{"compound": "Ba3Ce3ScTe8", "space_group": "R-3m", "method": "ML-r2SCAN+rVV10", "formation energy [eV/atom]": -1.8}
{"compound": "NaTmTh2O6", "space_group": "P21/m", "method": "ML-HSE06", "formation energy [eV/atom]": -3.5}